Estimated by a model fitted to DFT

## Si-I, interstitial Si atom and interstitial Co on neighbouring sites
ML-predicted HSE06 results
remark: shallow levels aren't counted
transition level above valence band (0/-1): 0.95 eV

## monoclinic ZrO2, magnesium at a zirconium site paired with tungsten on the zirconium site
ML-predicted HSE06 results
remark: shallow levels aren't counted
-1/-2 level relative to the VBM: 3.98 eV

## 4H-SiC in P63mc, first-neighbour pair formed by As occupying one Si site and Cl substituting for Si
ML-HSE06 results
reaction energy gain for As_Si(+1) + Cl_Si(+1) → As_Si–Cl_Si(+2): 0 eV

## baddeleyite-type HfO2, extra, interstitial copper atom beside iron replacing a hafnium atom
ML-HSE06 results
fixed-charge binding energy for Fe_Hf(-2) + Cu_i(+1) → Fe_Hf–Cu_i(-1): 1.29 eV

## corundum (Al2O3), beryllium replacing an aluminum atom next to scandium in place of one aluminum atom
ML-estimated HSE06 results
binding energy (positive if they attract) (Be_Al(-1) + Sc_Al(0) → Be_Al–Sc_Al(-1)): 0.2 eV

## wurtzite GaN in P63mc, Mo substituting for Ga adjacent to the F-on-N substitution
ML-predicted HSE06 results
remark: shallow levels aren't counted
+3/+2 level below the conduction band minimum: 2.05 eV